ML-r2SCAN with HSE06's shift gives amorphous Sb78In15Zn7 oxide (remark: a learned potential made the glass; this method failed a lab check) an estimated Tauc gap energy E_T of 2.67 eV.

ML-r2SCAN with HSE06's shift predicts that Zr0.61Si0.34Hf0.05O2 glass (remark: a learned potential made the glass; this method failed a lab check) has an estimated Tauc gap energy E_T of 5.38 eV.